Approximate values from a learned model for possibly hypothetical materials (not simulated directly):

A dilute Ni solute in gold [#225] was studied in ML-r²SCAN, where its dissolution energy from the elemental solute equals 0.54 eV.